Estimated by a model fitted to DFT

Compound & Theory & Remark & Work of separation [J/m²] \\
\hline
ScNiBi (110) (F-43m) with a KYS$_2$ (10-14) (R-3m) overlayer & ML-estimated r2SCAN+rVV10 & - & 0.76 \\
ZrW$_2$ (111) (Fd-3m) with a NbPd$_3$ (101) (I4/mmm) overlayer & ML-estimated r2SCAN+rVV10 & - & 5.46 \\
LaMg$_3$ (100) (Fm-3m) with a MoB$_2$ (10-14) (R-3m) overlayer & ML-estimated r2SCAN+rVV10 & - & 2.55 \\
Nb$_3$Au (100) (Pm-3n) with a Ta$_2$B (001) (I4/mcm) overlayer & ML-estimated r2SCAN+rVV10 & - & 4.81 \\
Pb(001) on LaAlO3(10−10) (rhombohedral perovskite structure) & ML-estimated r2SCAN+rVV10 & this method failed a lab check: a work of adhesion's change between two substrates & 0.49 \\
BeSiN$_2$ (100) (Pna2$_1$) with a Mg$_2$PN$_3$ (100) (Cmc2$_1$) overlayer & ML-estimated r2SCAN+rVV10 & - & 2.27 \\
In$_4$Sn$_3$O$_{12}$ (01-1) (P-1) with a SnS$_2$ (0001) (P-3m1) overlayer & ML-estimated r2SCAN+rVV10 & - & 0.37 \\
AlInP$_2$ (112) (P-4m2) [zincblende (110)] with a Pt$_5$Se$_4$ (001) (P2$_1$/c) overlayer & ML-estimated r2SCAN+rVV10 & this method failed a lab check: work of separation & 0.86 \\